Neural-network predictions (not calculations)

When BaIrZn2Sn [P4/mmm, No. 123] is calculated with ML-r2SCAN meta-GGA, the plasma frequency ωp is 3.28 eV.

When Li2In3AsRh [C2/m] is calculated with ML-r2SCAN, from the Fermi surface, the average Drude plasma frequency is 3.90 eV.

When KTi3S6 [P-3m1, No. 164] is calculated with ML-r2SCAN+rVV10, the plasma frequency ωp is 2.12 eV.

When Zn3Cu10Ni2Ge4 [P4/mmm, No. 123] is calculated with ML-r2SCAN+rVV10, the plasma frequency ωp is 6.10 eV.

We ran ML-r2SCAN meta-GGA on ScPdPtSn [F-43m, No. 216] and found that its plasma frequency ωp is 5.22 eV.

When VRuB3 [Cmcm, No. 63] is calculated with ML-r2SCAN meta-GGA, the plasma frequency ωp is 3.97 eV.

When Ta2Ti2CoMo2W [Pm, No. 6] is calculated with ML-r2SCAN meta-GGA, the plasma frequency ωp is 3.78 eV.

We ran ML-r2SCAN meta-GGA on CoGa2Al6 [Immm] and found that its plasma frequency ωp is 4.85 eV.

We ran ML-r2SCAN meta-GGA on Mg6Mn4In2PdAu24 [P4/mmm, No. 123] and found that its plasma frequency ωp is 5.28 eV.

We ran ML-r2SCAN meta-GGA on Pt6Zn5Ag [Immm, No. 71] and found that its plasma frequency ωp is 6.87 eV.

We ran ML-r2SCAN meta-GGA on Sr2Pd4InSn3 [Imm2] and found that its plasma frequency ωp is 4.44 eV.

When Ba5Ge4 [C2/m] is calculated with ML-r2SCAN meta-GGA, the plasma frequency ωp is 1.10 eV.

We ran ML-r2SCAN meta-GGA on CdCu3As2 [C2/m, No. 12] and found that its intraband plasma energy at the r2SCAN level is 3.42 eV.

We ran ML-r2SCAN meta-GGA on YMoGaC [P-6m2, No. 187] and found that its plasma frequency ωp is 3.34 eV.

We ran ML-r2SCAN meta-GGA on YbVCo9H14 [Pmm2, No. 25] and found that its plasma frequency ωp is 1.69 eV.

When Ti5V5Zn4In4 [Pmm2, No. 25] is calculated with ML-r2SCAN meta-GGA, the plasma frequency ωp is 1.54 eV.